| Formula | Symmetry | Case | Theory | E_form [eV] |
|---|---|---|---|---|
| Y3Sc2Ga3O12 | Ia-3d, cubic | neutral oxygen vacancy (VO), under oxygen-rich conditions | ML-r²SCAN | 5.13 |
| Ti3Mg2C5 | C2/m, monoclinic | neutral carbon vacancy (VC), under carbon-rich conditions | ML-r²SCAN | 0.21 |
| Na2SnGeP2 | Pmn21, orthorhombic | neutral germanium vacancy (VGe), under germanium-rich conditions | ML-r2SCAN+rVV10 | 1.66 |
| K2MgBeP2 | Ibam | neutral P vacancy, P-rich | ML-r²SCAN | 3.98 |
| PbCu2O4 | I41/a, tetragonal | neutral copper vacancy (VCu), under copper-rich conditions | ML-r²SCAN | 3.23 |
| Sc2TiO5 | Pnma | neutral O vacancy, O-rich | ML-r²SCAN | 5.63 |
| HfAl3Si | Pmmn | neutral Si vacancy, Si-rich | ML-r²SCAN | 1.30 |
| ScIr3B4 | P63/m | neutral Ir vacancy, Ir-rich | ML-r²SCAN | 3.18 |
| B7N5 | C2/m, monoclinic | neutral nitrogen vacancy (VN), under nitrogen-rich conditions | ML-r²SCAN | 6.29 |
| MgZn2CdSn5S10 | P-1, triclinic | neutral zinc vacancy (VZn), under zinc-rich conditions | ML-r²SCAN | 2.21 |
| KAgHfTe2S | Pnma, orthorhombic | neutral sulfur vacancy (VS), under sulfur-rich conditions | ML-r²SCAN | 3.12 |
| C20H15I2NO | P-1, triclinic | neutral oxygen vacancy (VO), under oxygen-rich conditions | ML-r²SCAN | 3.04 |